Estimated by a model fitted to DFT

| compound | symmetry | case | theory | result |
|---|---|---|---|---|
| beta-Ga2O3 | - | nearest-neighbor pair of a Ga_i interstitial and a missing oxygen atom | ML-predicted HSE06 | pair binding energy at total charge +1 1.12 eV |
| bixbyite Y2O3 | - | substitutional I on the O site and the W_Y substitutional defect side by side | ML-HSE06 | binding energy of the complex formed via I_O(+1) + W_Y(+2) → I_O–W_Y(+3) 0.1 eV |
| zinc-blende SiGe | F-43m | interstitial F atom in the first coordination shell of an interstitial C atom, an ordered alloy | ML-estimated HSE06 | binding energy (Fermi level at the conduction band's bottom) 0.6 eV |
| hexagonal La2O3 | - | C on O's site next to a vacancy of La | estimated HSE06 | neutral complex dissociation energy 7.46 eV |
| diamond cubic Si | Fd-3m | Ge_Si-V_Si pair | estimated HSE06 | pair binding energy at total charge -2 0.39 eV |
| zircon, ZrSiO4 | - | single H interstitial immediately neighbouring the Ga_Si substitutional defect | ML-HSE06 | binding energy for E_F pinned at mid-gap 0.76 eV |
| Ge-I | - | complex of oxygen replacing a germanium atom and a F_i interstitial | ML-estimated HSE06 | binding energy (positive if they attract) (O_Ge(0) + F_i(-1) → O_Ge–F_i(-1)) 1.1 eV |
| α-quartz SiO2 | P3221 | nearest-neighbor pair of P in place of one Si atom and Na in place of one Si atom | estimated HSE06 | neutral binding energy 6.48 eV |
| wurtzite AlN | - | O at an interstitial site paired with Fe at an interstitial site at nearest-neighbour distance | surrogate HSE06 | binding energy (positive if they attract) (Fe_i(+1) + O_i(0) → Fe_i–O_i(+1)) 0.92 eV |
| monoclinic HfO2 | - | K interstitial and the Lu_Hf substitutional defect on neighbouring sites | ML-predicted HSE06 | complex binding energy for total charge -2 0.05 eV |
| tetragonal strontium titanate | - | pair made of a vanadium interstitial and a substitutional Fe impurity at the Ti site | ML-predicted HSE06 hybrid DFT | E_bind for Fermi level at the host's own trapped hole's level (positive = bound) 0.03 eV |
| hafnon, HfSiO4 | - | S-on-O substitution in the first coordination shell of a single P atom replacing O | estimated HSE06 | pair binding energy (P_O(+1) + S_O(0) → P_O–S_O(+1)) 1.35 eV |